{"formula": "Zr3Al4Cu4Se3O4", "sg": "I-4m2", "xc": "ML-r²SCAN", "ν": 0.295}
{"formula": "Zr8Sc8Cr14Si14SnC", "sg": "P3m1", "xc": "ML-r²SCAN", "ν": 0.197}
{"formula": "Mg2Tm2Hf3", "sg": "R-3m", "xc": "ML-r²SCAN", "ν": 0.263}
{"formula": "Y3Ag2Ga", "sg": "P-3m1", "xc": "ML-r²SCAN", "ν": 0.316}